However they are worded, all statements below give machine-learned estimates of the named method's results, not calculations or measurements. Some random noise has been added.

The impurity-modified work of separation that ML-r2SCAN assigns to the interface between Ni(001) and SrF2(111) (fluorite structure) containing Cl at 12.5 atoms per nm² (remark: not checked against measurements) is 0.1 J/m².
ML-HSE06 | a vacancy left by a missing Be atom in the first coordination shell of the Re_Be substitutional defect in wurtzite BeO | pair binding energy (energy of the isolated neutral defects minus that of the neutral pair) | 8.6 eV
For the binding energy (energy released when two neutral defects form a neutral pair) of an interstitial Cu atom and La occupying one Ge site side by side in germanium, ML-HSE06 yields 1.80 eV.
Property: relaxed separation work; system: a film of Ag(001) on Ti2N(101) (anti-rutile structure) with F at 0.20 monolayer coverage at the interface (remark: this method has passed no lab check, and failed one on pairs that react); ML-r2SCAN+rVV10 value: 1.6 J/m².
The ML-HSE06 prediction for the binding energy (neutral pair relative to its separate neutral parts, positive if bound) of the Ru interstitial captured by a vacancy left by a missing Mo atom in MoS2 (P63/mmc) is about 4.5 eV.
The ML-HSE06 prediction for the binding energy of C at an interstitial site as a nearest neighbour of one Zr atom in an interstitial position in Si (remark: all defects neutral) is about 2.05 eV.
The value we adopt for the ML-HSE06 pair dissociation energy (energy needed to split the neutral pair into isolated neutral defects) of Ge (Fd-3m) containing C at an interstitial site and substitutional Mg on the Ge site as nearest neighbours is 2.00 eV.
The table lists the ML-r2SCAN best-site segregation energy for the Te_Si substitutional defect at the boundary between Si(110) and a film of Na (remark: an idealized interface) as -2.6 eV.
Result for the first-neighbour pair formed by the Sb-on-F substitution and one Cu atom in an interstitial position in fluorite CaF2, ML-HSE06 level, binding energy (drop in energy from two distant neutral defects to one neutral pair): 4.2 eV.
We report the ML-r2SCAN+rVV10 relaxed adhesion energy (work per area to split the interface, minimized over which surface keeps the impurity) for B-ended aluminium diboride-type TaB2(0001) covered first with 1.7 atoms/nm² of C and then with Al(111) (remark: this method has passed no lab check, and failed one on pairs that react) as 2.3 J/m².
If ML-r2SCAN is used for the TiNi3/Si(111) heterointerface hosting an interstitial Sc atom (remark: an idealized interface), the resulting segregation energy (final minus initial energy as the dopant leaves the semiconductor interior for the best interface site) is about -2.65 eV.
This section concerns the Ag(111)/spinel-type MgAl2O4(001) interface after the addition of O at a dose of 1.4e15 cm^-2 (remark: not checked against measurements), whose relaxed work of separation (cost per unit area of detaching the film, with the impurity on the more favourable face) in ML-r2SCAN is about 0.07 J/m².
ML-HSE06 puts the neutral complex binding energy for N on a host lattice site immediately neighbouring Hf at a site normally held by Ge in Ge (Fd-3m) at 2.2 eV.
In the case of bulk 2H-MoS2 with Ru at a site normally held by Mo sitting right next to one Ni atom in an interstitial position, the complex binding energy (sum of the two neutral formation energies minus that of the neutral pair) from ML-HSE06 is about 0.7 eV.
Property: interfacial work of separation (both surfaces relaxed, impurity retained by the one that binds it more strongly); system: the Cr(110)/rock salt-type KCl(110) stack with 5.5 atoms/nm² of Mn between the layers (remark: this method failed a lab check: a work of adhesion's change between two substrates); ML-r2SCAN+rVV10 value: 0.8 J/m2.
The value we adopt for the ML-HSE06 binding energy (drop in energy from two distant neutral defects to one neutral pair) of a defect pair in SiGe, ordered as zinc blende (the real alloy is random) with interstitial Mn next to an extra Zr atom between lattice sites is 0.80 eV.
Method: ML-r2SCAN+rVV10; property: work of separation (relaxed separated slabs minus the joined interface, per unit area, with the impurity on its preferred side); structure: the Ir(001)/Bi2O3(010) (bismite structure) boundary decorated with 2.5e14 F atoms per square centimetre (remark: this method failed a lab check: a work of adhesion's change between two substrates); value: 1.4 J/m².
This section concerns a single H interstitial immediately neighbouring Zn at a site normally held by Ge in SiGe, ordered as zinc blende (the real alloy is random), whose binding energy (energy released when two neutral defects form a neutral pair) in ML-HSE06 is 2.1 eV.
